Estimates from a network trained on simulations for real and hypothetical materials (not first-principles results).

- Tc3Ni10Rh3 (P-4m2, tetragonal): ML-DFT (r2SCAN) Debye temperature (Θ_D) 471 K
- CaY2Si2 (P4/mbm, tetragonal): ML-DFT (r2SCAN) Debye temperature (Θ_D) 426 K
- MnFe3F10 (P4_2nm, tetragonal): ML-r²SCAN+U Debye temperature (Θ_D) 429 K
- Ba2GaSi3 (Fmmm, orthorhombic): ML-DFT (r2SCAN) Debye temperature (Θ_D) 328 K
- C10H10BaO8Se2 (Imm2, orthorhombic): ML-r²SCAN+rVV10 Debye temperature (Θ_D) 289 K
- Sr10In3AgN4 (C2/m): ML-r²SCAN+rVV10 Debye temperature (Θ_D) 237 K
- Al4Pd5Ga (P4/mmm): ML-DFT (r2SCAN) Debye temperature (Θ_D) 340 K
- LiBiZnO4 (Imma, orthorhombic): ML-DFT (r2SCAN) Debye temperature (Θ_D) 379 K
- ZrIrRu2C (P4/mmm, tetragonal): ML-DFT (r2SCAN) Debye temperature (Θ_D) 498 K
- CrO(TaO4) (P2_1/c, monoclinic): ML-r²SCAN+U+rVV10 Debye temperature (Θ_D) 426 K
- Hf2Ge2H20C8S7 (P-1): ML-r²SCAN+rVV10 Debye temperature (Θ_D) 240 K
- Sr3Al2As4 (C2/c): ML-DFT (r2SCAN) Debye temperature (Θ_D) 292 K
- ordered KTa0.5Nb0.5O3 (R3, rhombohedral): ML-DFT (r2SCAN) Debye temperature (Θ_D) 366 K
- Co3Ni6Se8S4 (P4mm): ML-DFT (r2SCAN) Debye temperature (Θ_D) 338 K
- Ga2CoAgO (P4/mmm, tetragonal): ML-DFT (r2SCAN) Debye temperature (Θ_D) 339 K
- Mg2Al6Ni9Pd3 (I4/mmm, tetragonal): ML-DFT (r2SCAN) Debye temperature (Θ_D) 438 K
- Ba2Si5Ge4 (C2/m, monoclinic): ML-DFT (r2SCAN) Debye temperature (Θ_D) 344 K
- Hf5Mn4Ge (P4/mmm, tetragonal): ML-DFT (r2SCAN) Debye temperature (Θ_D) 292 K
- Sr7TaNi2Hg4 (P-62m, hexagonal): ML-DFT (r2SCAN) Debye temperature (Θ_D) 152 K
- Bi5Se5S2 (C2/m, monoclinic): ML-DFT (r2SCAN) Debye temperature (Θ_D) 151 K
- Li2Sn9Bi6SeO18 (R-3m, rhombohedral): ML-r²SCAN+rVV10 Debye temperature (Θ_D) 207 K
- CaMnAl2O6 (R-3m, rhombohedral): ML-r²SCAN+U Debye temperature (Θ_D) 727 K
- KNiMoO4F (C2/c, monoclinic): ML-DFT (r2SCAN) Debye temperature (Θ_D) 367 K
- YCoSi3 (Cmmm, orthorhombic): ML-DFT (r2SCAN) Debye temperature (Θ_D) 547 K